# Surrogate-model predictions

GdP3N6(111) surface in Pa-3, No. 205 | ML-DFT-r2SCAN | ionization potential: 5.6 eV
Sr2MgBiSb in Cmc21, Se on Sb's site | ML-DFT-HSE06 (remark: further charges may be stable) | transition level ε(+/0) measured from the VBM: 1.2 eV
SnSiO3 in R-3, No. 148 | ML-r²SCAN+rVV10 | effective mass of holes: 0.6 m_0
Mg3Na2F8(0001) surface in R-3m, No. 166 | ML-DFT-r2SCAN | ionization potential: 6.9 eV
Si4Sn3 in R-3m, No. 166 | ML-DFT-PBEsol | shear modulus μ: 36 GPa
amorphous Si75Ta21Sn4 oxide | ML-DFT-r2SCAN (remark: a learned potential made the glass) | ε(0): 5.7
Sr-terminated SrMoO3(001) (cubic perovskite structure) covered by Sb(0001) | ML-r²SCAN+rVV10 (remark: this method failed a lab check) | work of interfacial separation per unit area: 0.8 J m⁻²
W2PbSe2S4 in I4_1/a, No. 88 | ML-r²SCAN+rVV10 | orientation-averaged linear expansion coefficient α(300 K): 9 ppm/K
UTl2NaSe4(101) surface in P2/m, No. 10 | ML-r²SCAN+rVV10 | ionization potential: 4.7 eV
CaSrS2 in P-62m, No. 189, S vacancy, in the growth that favours it most | ML-r²SCAN+rVV10 with HSE06 band edges (remark: further charges may be stable) | formation energy with the Fermi level at midgap: -0.6 eV
Ga3In5Al2N10 in P2/c, No. 13 | ML-DFT-r2SCAN | mean κ_lat at 300 K with no phonon–isotope scattering (r2SCAN phonon BTE): 32 W/m-K
C in P63/mmc, dilute Mg solute | ML-r²SCAN+rVV10 | heat of solution ΔH_sol from the pure element: 6.5 eV